# ML estimates for known or invented materials (not simulated directly)

crystal & symmetry & system & functional & remark & result \\
\hline
Li₄Ni₂GaAl intermetallic & R3m, No. 160 & - & ML-r2SCAN meta-GGA & - & phonon-limited resistivity at 300 K 10.5 μΩ cm \\
Cs₄GeSe₄ & P-43n, No. 218 & (110) surface plane, from the bulk band edges & ML-r2SCAN meta-GGA & - & ionization energy 3.69 eV \\
Mg2(PO4)(OH) & Pnma & - & ML-r2SCAN meta-GGA & - & energy of formation -2.61 eV/atom \\
copper zirconium tin oxide (CuZrSnO₅) & P2₁2₁2₁, No. 19 & - & ML-r2SCAN meta-GGA & - & mean electron mass 8.7 m_e \\
Ca(N₃)₂ & Fddd, No. 70 & substitutional Ni impurity at the N site & ML-DD-RSH-CAM & further charges may be stable & transition level above valence band (0/-1) 3.97 eV \\
V & P6₃/mmc, No. 194 & dilute Sb solute & ML-r2SCAN meta-GGA & - & heat of solution from its element -0.78 eV \\
monolayer WSi2N4 on Pt(100) & - & - & ML-r2SCAN+rVV10 with HSE06 band edges & this method failed a lab check & electron barrier 1.91 eV \\
lithium scandium lead oxide (LiScPbO₄) & P4₁22, No. 91 & neutral O-site vacancy, at the O-rich extreme & ML-r2SCAN meta-GGA & - & defect formation energy 2.41 eV \\
MgGeN₂ & Pna2₁, No. 33 & vacancy-mediated Mg self-diffusion, ion charge: 2, path: the easiest & ML-HSE06 on a learned potential's paths & - & migration barrier 0.85 eV \\
barium palladium antimonide (BaPd₂Sb) & Pmmn, No. 59 & (001) surface plane & ML-r2SCAN+rVV10 & - & surface energy 0.68 J/m2 \\
Zr₅CrPb₂ intermetallic & I4/mcm, No. 140 & neutral Pb-site vacancy, at the Pb-rich extreme & ML-r2SCAN meta-GGA & - & defect formation energy 3.09 eV \\
monolayer SnO on CoSi2(110) & - & - & ML-r2SCAN+rVV10 with HSE06 band edges & this method failed a lab check & electron barrier 1.59 eV \\
AlP₀.₃₇₅As₀.₆₂₅/GaP heterojunction grown on In₀.₃₁₂₅Ga₀.₆₈₇₅P(001) & - & - & ML-HSE06 with spin–orbit coupling & this method failed a lab check & electron barrier from the first layer into the second 0.19 eV \\
ZnTe & P63mc & Li on Zn's site & ML-DD-RSH-CAM & further charges may be stable & transition level above valence band (0/-1) 0.06 eV \\
Pb₁₆CuZr₁₂Ti₃O₄₈ & P1, No. 1 & (01-1) surface plane & ML-r2SCAN meta-GGA & - & surface energy 0.98 J/m2 \\
rubidium molybdenum fluoride (RbMoF₇) & R3, No. 146 & (3-2-12) surface plane & ML-r2SCAN+rVV10 & - & surface energy 0.17 J/m2 \\